Estimates from a network trained on simulations for materials that may not exist.

formula  space group  system  method  E_vac − E_VBM [eV]
Li₄Hg₄TeSe₃  Pmma  (001) facet  ML-DFT (r2SCAN)  5.23
GeWO₅  Ima2  (110) facet  ML-r2SCAN+rVV10  8.33
Bi₃AsSe₆  R3̄m  (101̄4) facet  ML-r2SCAN+rVV10  5.01
Ga₂BTe₃  C2/m  (201̄) facet  ML-DFT (r2SCAN)  5.13
MgSi₁₁C₁₁  P3m1  (0001) facet  ML-DFT (r2SCAN)  3.54
KTeN₃  Pn3̄  (111) facet  ML-DFT (r2SCAN)  4.71
BaLaCaO₂(BO₃)  P4bm  (100) facet  ML-DFT (r2SCAN)  4.71
KCa₈Ag₃Cl₂₀  P1̄  (001) facet  ML-r2SCAN+rVV10  6.65
Cs3GaSbAs  Ima2  (010) surface  ML-r2SCAN+rVV10  1.94
rubidium tantalate (RbTaO₃)  P6₃/mmc  (0001) facet  ML-r2SCAN+U  4.47
BiMnAlO₅  Pbam  (100) facet  ML-r2SCAN+U  5.54
AgSbS2  Pnma  (001) surface  ML-r2SCAN+D4  5.54
GaO(NH2)  Pmm2  (100) surface  ML-DFT (r2SCAN)  5.84
BaYCuSe₃  Pnma  (100) facet  ML-r2SCAN+rVV10  4.49
Rb₅LiNpScO₈  P1̄  (010) facet  ML-DFT (r2SCAN)  3.08
GaAl4P5  C2/c  (111) surface  ML-DFT (r2SCAN)  5.78